Surrogate-model predictions

According to surrogate HSE06 hybrid DFT, a Co–Ba defect pair (Co_i–Ba_Hf) in baddeleyite-type HfO2 has a complex binding energy (Fermi energy at the conduction band edge, isolated defects minus complex) of 0.15 eV.
According to ML-estimated HSE06 hybrid DFT, a N–Cu defect pair (N_i–Cu_i) in 3C-SiC has a complex binding energy (Fermi energy at the conduction band edge, isolated defects minus complex) of 1.71 eV.
According to ML-predicted HSE06 hybrid DFT, C on O's site next to interstitial O in α-Al2O3 (R-3c) has a complex binding energy (neutral defects, isolated defects minus complex) of 3.3 eV.
According to estimated HSE06 hybrid DFT, a Sc–F defect pair (Sc_Si–F_O) in low quartz (SiO2) has a complex binding energy (Fermi energy at the conduction band edge, isolated defects minus complex) of -0.28 eV.
According to ML-estimated HSE06 hybrid DFT, a Na–N defect pair (Na_i–N_Si) in Si has a complex binding energy ((N_Si–Na_i)• formed from N_Si× + Na_i•, isolated defects minus complex) of 0.31 eV.
At the ML-HSE06 hybrid DFT level, Zn on Ga's site next to interstitial Cu in beta-Ga2O3 (C2/m) (remark: shallow levels aren't counted) shows a double donor level (2+/+) above E_v of 0.34 eV.
At the estimated HSE06 hybrid DFT level, an In–Ga defect pair (In_Zr–Ga_Zr) in monoclinic ZrO2 (P21/c) (remark: shallow levels aren't counted) shows a donor level (+/0) above E_v of 0.42 eV.
At the ML-predicted HSE06 hybrid DFT level, an In–Ga defect pair (In_Al–Ga_N) in AlN shows a complex binding energy (neutral defects, isolated defects minus complex) of 0.16 eV.
According to estimated HSE06 hybrid DFT, Ca on Ga's site next to Si on N's site in wurtzite GaN (P63mc) has a complex binding energy ((Ca_Ga–Si_N)•••• formed from Ca_Ga• + Si_N•••, isolated defects minus complex) of 4.2 eV.